Estimates from a network trained on simulations for real and hypothetical materials

Q: What does ML-r2SCAN meta-GGA give for Ti3Ta2B6 (space group Cmmm)?
A: The reflectance (λ = 650 nm) is 49.9 %.

Task: estimate the ML-r2SCAN meta-GGA result for La3Zn5P2Pd8 (space group Cmcm).
Answer: reflectance (λ = 650 nm) 53.8 %

Task: estimate the ML-r2SCAN meta-GGA result for Sr2Ir3PdGa4 (space group P-4m2).
Answer: reflectance (λ = 650 nm) 59.8 %

Q: What does ML-r2SCAN meta-GGA give for Ga₂Ni₆Al (space group C2/m, monoclinic)?
A: The reflectance (λ = 650 nm) is 62.9 %.

Q: What does ML-r2SCAN meta-GGA give for Ti₃FeNi₁₂ (space group P4/mmm, tetragonal)?
A: The reflectance (λ = 650 nm) is 67.2 %.

Task: estimate the ML-r2SCAN meta-GGA result for Pd₂CuCd (space group Fm3̄m, cubic).
Answer: reflectance (λ = 650 nm) 62.3 %

Task: estimate the ML-r²SCAN+rVV10 result for SrAsBi (space group Pnma).
Answer: reflectance (λ = 650 nm) 44.7 %

Task: estimate the ML-r2SCAN meta-GGA result for Pd₄Al₅Cu (space group P2/m, monoclinic).
Answer: reflectance (λ = 650 nm) 58.6 %

Task: estimate the ML-r2SCAN meta-GGA result for Ca4RhZn (space group C2/c).
Answer: reflectance (λ = 650 nm) 65.3 %

Q: What does ML-r2SCAN meta-GGA give for TaV₈W₃ (space group P3m1, trigonal)?
A: The reflectance (λ = 650 nm) is 60.5 %.

Q: What does ML-r2SCAN meta-GGA give for LiNbVMoB₆ (space group Pnma, orthorhombic)?
A: The reflectance (λ = 650 nm) is 54.9 %.

Q: What does ML-r2SCAN meta-GGA give for ZrAuAl (space group Pnma, orthorhombic)?
A: The reflectance (λ = 650 nm) is 51.2 %.

Task: estimate the ML-r2SCAN meta-GGA result for AlGaFeCoAg₆ (space group P2₁/c, monoclinic).
Answer: reflectance (λ = 650 nm) 66.6 %

Q: What does ML-r2SCAN meta-GGA give for SrAuNi2 (space group Cmcm)?
A: The reflectance (λ = 650 nm) is 52.7 %.

Task: estimate the ML-r2SCAN meta-GGA result for TbNiSb₂ (space group P4/nmm, tetragonal).
Answer: reflectance (λ = 650 nm) 50.9 %

Q: What does ML-r2SCAN meta-GGA give for Ba₂Ge₃Sb (space group Fmmm, orthorhombic)?
A: The reflectance (λ = 650 nm) is 43.1 %.

Task: estimate the ML-r2SCAN meta-GGA result for Y₂PdAl₂ (space group C2/m, monoclinic).
Answer: reflectance (λ = 650 nm) 58.8 %

Q: What does ML-r2SCAN meta-GGA give for Ti₇Cr₄SnGeN₆ (space group Pm3̄, cubic)?
A: The reflectance (λ = 650 nm) is 53.2 %.

Task: estimate the ML-r2SCAN meta-GGA result for Sr₂AuSi₃ (space group Fmmm, orthorhombic).
Answer: reflectance (λ = 650 nm) 38.0 %

Task: estimate the ML-r2SCAN meta-GGA result for BaPtHfGa₅ (space group R3̄m, rhombohedral).
Answer: reflectance (λ = 650 nm) 56.0 %

Task: estimate the ML-r2SCAN meta-GGA result for Y2ZrN3 (space group I4/mmm).
Answer: reflectance (λ = 650 nm) 18.1 %

Q: What does ML-r2SCAN meta-GGA give for Pd₃AgSi₈ (space group R3̄, rhombohedral)?
A: The reflectance (λ = 650 nm) is 53.8 %.

Task: estimate the ML-r2SCAN meta-GGA result for MoNi4P (space group P4/nmm).
Answer: reflectance (λ = 650 nm) 60.0 %

Q: What does ML-r2SCAN meta-GGA give for HfTaW₁₄ (space group Cmmm, orthorhombic)?
A: The reflectance (λ = 650 nm) is 58.8 %.